Estimates, from a fitted model

For each compound: ML-estimated Debye θ [K]; ML-estimated bulk modulus B [gigapascals]
YbRh2In = 251 148
PdYSe [P213, No. 198] = 229 92
YPd2 = 268 127
MgPbN2 = 366 109
Nb0.03Mo0.97 = 451 262
Au3B28 = 778 209
V0.05Nb0.95 = 270 172
Sr8Ga15.69Si30.31 = 364 71